# Output of a DFT surrogate (not calculations)

[ML-DFT-r2SCAN] AgGe2Hf (P4/nmm, No. 129) (remark: without LO-TO splitting): top zone-centre optical mode = 217 1/cm
[ML-DFT-r2SCAN] IrZn2 (Fddd, No. 70) (remark: without LO-TO splitting): top zone-centre optical mode = 251 1/cm
[ML-r²SCAN+rVV10] AlCd2KTe4 (P4/mmm, No. 123) (remark: without LO-TO splitting): top zone-centre optical mode = 323 1/cm
[ML-DFT-r2SCAN] F6LiTl3 (Fm-3m, No. 225) (remark: without LO-TO splitting): top zone-centre optical mode = 459 1/cm
[ML-r²SCAN+rVV10] Ca2STe (C2/c, No. 15) (remark: without LO-TO splitting): top zone-centre optical mode = 260 1/cm
[ML-DFT-r2SCAN] P4Pd2W9 (C2/m, No. 12) (remark: without LO-TO splitting): top zone-centre optical mode = 429 1/cm
[ML-r²SCAN+U] Al10BeO16 (R3m, No. 160) (remark: without LO-TO splitting): top zone-centre optical mode = 930 1/cm
[ML-DFT-r2SCAN] BaGeMn3P2S12Sc2 (Imma, No. 74) (remark: without LO-TO splitting): top zone-centre optical mode = 505 1/cm
[ML-DFT-r2SCAN] BeC2Y2 (I4/mmm, No. 139) (remark: without LO-TO splitting): top zone-centre optical mode = 1041 1/cm
[ML-r²SCAN+rVV10] Cl14CsNb3Rb (Amm2, No. 38) (remark: without LO-TO splitting): top zone-centre optical mode = 383 1/cm
[ML-r²SCAN+rVV10] AgInSSe (Cc, No. 9) (remark: without LO-TO splitting): top zone-centre optical mode = 317 1/cm
[ML-DFT-r2SCAN] SrLu3Ge3O9 (P63/mmc) (remark: without LO-TO splitting): top zone-centre optical mode = 783 1/cm
[ML-r²SCAN+rVV10] LaO6SbSr2 (P-31c, No. 163) (remark: without LO-TO splitting): top zone-centre optical mode = 692 1/cm
[ML-r²SCANh] Li5MgNb3O24V6 (Cm, No. 8) (remark: without LO-TO splitting): top zone-centre optical mode = 956 1/cm
[ML-DFT-r2SCAN] Rb2Pt(CO)4 (Pccn) (remark: without LO-TO splitting): top zone-centre optical mode = 2021 1/cm
[ML-DFT-r2SCAN] O3OsRu2Si3Th3 (P4/nmm, No. 129) (remark: without LO-TO splitting): top zone-centre optical mode = 545 1/cm
[ML-r²SCAN+U] Ba2MgO3 (C2/c, No. 15) (remark: without LO-TO splitting): top zone-centre optical mode = 658 1/cm
[ML-DFT-r2SCAN] AgMnSnS4 (Imma) (remark: without LO-TO splitting): top zone-centre optical mode = 351 1/cm
[ML-DFT-r2SCAN] Cs2PtIr2Te6 (P-31m) (remark: without LO-TO splitting): top zone-centre optical mode = 187 1/cm
[ML-DFT-r2SCAN] Ca2GeP2 (R-3c) (remark: without LO-TO splitting): top zone-centre optical mode = 334 1/cm
[ML-DFT-r2SCAN] rhodium diphosphide (P2_1/c, No. 14) (remark: without LO-TO splitting): top zone-centre optical mode = 498 1/cm
[ML-r²SCAN+U] Am2(SO4)3 (C2/c) (remark: without LO-TO splitting): top zone-centre optical mode = 1255 1/cm
[ML-r²SCAN+rVV10] C17H22O5S (P1, No. 1) (remark: without LO-TO splitting): top zone-centre optical mode = 3168 1/cm
[ML-r²SCAN+U] Al2BiFe4InO12 (P-1, No. 2) (remark: without LO-TO splitting): top zone-centre optical mode = 745 1/cm